Values estimated by a neural network.

## monoclinic SrSnPtO5 (space group C2/c, No. 15)
ML-r2SCAN results
arithmetic mean of the phonon frequencies: 352 cm-1

## rhombohedral Ba4ZrRu3O12 (space group R-3m, No. 166)
ML-r2SCAN results
arithmetic mean of the phonon frequencies: 301 cm-1

## orthorhombic CaMn3Zn5 (space group Cmcm, No. 63)
ML-r2SCAN+U results
arithmetic mean of the phonon frequencies: 149 cm-1

## tetragonal Ge2Sr2Bi2O (space group I4/mmm, No. 139)
ML-r2SCAN+rVV10 results
arithmetic mean of the phonon frequencies: 130 cm-1

## monoclinic CuSn5O6 (space group C2/m, No. 12)
ML-r2SCAN results
arithmetic mean of the phonon frequencies: 252 cm-1

## Y6NiSi2S14 (space group P-1)
ML-r2SCAN+rVV10 results
arithmetic mean of the phonon frequencies: 231 cm-1

## LiCdCuNO (space group Cc)
ML-r2SCAN+U results
arithmetic mean of the phonon frequencies: 317 cm-1

## La2YAlN (space group P4/mmm)
ML-r2SCAN results
arithmetic mean of the phonon frequencies: 173 cm-1

## tetragonal Ta3Te (space group I4/mmm, No. 139)
ML-r2SCAN results
arithmetic mean of the phonon frequencies: 131 cm-1

## cubic Sr2TeO (space group Im-3m, No. 229)
ML-r2SCAN+rVV10 results
arithmetic mean of the phonon frequencies: 159 cm-1

## rhombohedral CeAlFeNi (space group R3m, No. 160)
ML-r2SCAN results
arithmetic mean of the phonon frequencies: 172 cm-1

## monoclinic K3DyAu2S8 (space group C2/c, No. 15)
ML-r2SCAN+rVV10 results
arithmetic mean of the phonon frequencies: 178 cm-1

## monoclinic Ba2Gd2Ti4O13 (space group C2/c, No. 15)
ML-r2SCAN results
arithmetic mean of the phonon frequencies: 336 cm-1

## rhombohedral Ca2FePdO4 (space group R-3m, No. 166)
ML-r2SCAN+U results
arithmetic mean of the phonon frequencies: 301 cm-1

## cubic MgIn2AlCl6 (space group Fm-3m, No. 225)
ML-r2SCAN+U results
arithmetic mean of the phonon frequencies: 145 cm-1

## rhombohedral NaNiVO4 (space group R-3, No. 148)
ML-r2SCAN+U results
arithmetic mean of the phonon frequencies: 362 cm-1

## monoclinic CoBSe3 (space group C2/m, No. 12)
ML-r2SCAN+rVV10 results
arithmetic mean of the phonon frequencies: 271 cm-1

## orthorhombic TbCuGa5O10 (space group Ibam, No. 72)
ML-r2SCAN results
arithmetic mean of the phonon frequencies: 369 cm-1

## rhombohedral In2(ZrN2)3 (space group R-3c, No. 167)
ML-r2SCAN results
arithmetic mean of the phonon frequencies: 339 cm-1

## orthorhombic PbB2S4 (space group Ibam, No. 72)
ML-r2SCAN results
arithmetic mean of the phonon frequencies: 337 cm-1

## Sr2PuCoC3N2 (space group P-1)
ML-r2SCAN results
arithmetic mean of the phonon frequencies: 388 cm-1

## LiZnF6 (space group P21/c)
ML-r2SCAN+U results
arithmetic mean of the phonon frequencies: 265 cm-1

## tetragonal Ru5Au4Si (space group P4/mmm, No. 123)
ML-r2SCAN results
arithmetic mean of the phonon frequencies: 157 cm-1

## cubic NbPdNiAl (space group F-43m, No. 216)
ML-r2SCAN results
arithmetic mean of the phonon frequencies: 170 cm-1

## hexagonal Ir2(SeO3)3 (space group P63/m, No. 176)
ML-r2SCAN results
arithmetic mean of the phonon frequencies: 381 cm-1

## MoSeO (space group P-3m1)
ML-r2SCAN+rVV10 results
arithmetic mean of the phonon frequencies: 300 cm-1

## monoclinic KRbSr2I2O12 (space group P2, No. 3)
ML-r2SCAN results
arithmetic mean of the phonon frequencies: 336 cm-1

## SiAs (space group R-3m)
ML-r2SCAN+rVV10 results
arithmetic mean of the phonon frequencies: 254 cm-1

## Ag2BeGeTe4 (space group I-4)
ML-r2SCAN+rVV10 results
arithmetic mean of the phonon frequencies: 149 cm-1

## tetragonal MgCdGe2P4 (space group I-4, No. 82)
ML-r2SCAN results
arithmetic mean of the phonon frequencies: 238 cm-1

## monoclinic GaAl2As3 (space group Cc, No. 9)
ML-r2SCAN results
arithmetic mean of the phonon frequencies: 221 cm-1

## orthorhombic Gd3InGaBi5O15 (space group Pnma, No. 62)
ML-r2SCAN results
arithmetic mean of the phonon frequencies: 278 cm-1